Estimated by a model fitted to DFT

Formula  Theory  Remark  Interface separation energy [J m⁻²]
β-W (111)/hexagonal NiSb (0001) stack  ML-predicted r2SCAN+rVV10  -  5.36
Cmcm ScGe(001) on Fm-3m PtIn2(110)  ML-predicted r2SCAN+rVV10  -  1.77
I4/m Ta4N5(100) on C2/m TaAs2(20-1)  ML-predicted r2SCAN+rVV10  -  2.11
rhombohedral Ba₃As₂O₈ (01-12)/cubic LiBr (100) stack  ML-predicted r2SCAN+rVV10  -  0.71
fcc Pd (110)/hexagonal BeO (10-10) stack  ML-predicted r2SCAN+rVV10  this method failed a lab check: work of separation  1.08
fcc Th (100)/monoclinic ScTaO₄ (110) stack  ML-predicted r2SCAN+rVV10  this method failed a lab check: work of separation  1.36
C15 NdMg₂ (111)/CsCl-type YbIn (111) stack  ML-predicted r2SCAN+rVV10  -  2
P21/m TaSe3(001) on P-6m2 WC(10-10)  ML-predicted r2SCAN+rVV10  -  1.05